Values estimated by a neural network for real and hypothetical materials (not first-principles results)

ML-r2SCAN+rVV10 with HSE06 band edges gives a bcc chromium(110)/NaCl-type potassium hydride (110) stack (remark: this method failed a lab check) a Schottky barrier height for electrons of 0.51 eV.
ML-r2SCAN gives RbCs2Ga2(BO3)3 [I4/m] (at 300 K) a lattice thermal conductivity κ<sub>pure</sub> of isotopically pure material of 0.89 W/(m·K).
ML-r2SCAN predicts that amorphous Y78Sn8W8In6 oxide (remark: a learned potential made the glass) has a static k value of 18.5.
ML-r2SCAN predicts that rhombohedral trizinc divanadate [R-3m] has a static ε<sub>r</sub> of 14.8.